Approximate values from a learned model for materials that may not exist:

1. GaV₃O₂ (P6₃/mmc): ML-PBEsol shear modulus of elasticity 96 GPa
2. Ti₄N₃S (P6₃/mmc): ML-r2SCAN shear modulus of elasticity 160 GPa
3. Nb₃Te/gallium nitride (0001) Schottky junction: ML-r²SCAN with HSE06 band edges (remark: this method failed a lab check) Schottky barrier Φn 0.64 eV
4. C₁₂H₁₁Cl₂N₅O₂ (Iba2): ML-r²SCAN+rVV10 B0 14.0 GPa
5. ZnSrSe₂ (I4̄2d): ML-r²SCAN+rVV10 (remark: without LO-TO splitting) highest Γ-point phonon frequency 223 cm-1
6. PdV₆Si (Pm3̄): ML-r2SCAN (remark: without LO-TO splitting) highest Γ-point phonon frequency 351 cm-1
7. glassy Ge₅₄Se₄₆: ML-r²SCAN with HSE06's shift (remark: a learned potential made the glass; this method failed a lab check) estimated Tauc bandgap Eg 0.69 eV
8. junction between β-Al₀.₂₅In₀.₂₅Ga₁.₅O₃ and β-Al₀.₇₅Ga₁.₂₅O₃ grown on β-In₀.₂₅Ga₁.₇₅O₃(010): an ML model of a dielectric-dependent hybrid + spin-orbit coupling (remark: this method failed a lab check) valence band offset (β-Al₀.₂₅In₀.₂₅Ga₁.₅O₃ relative to β-Al₀.₇₅Ga₁.₂₅O₃) -0.03 eV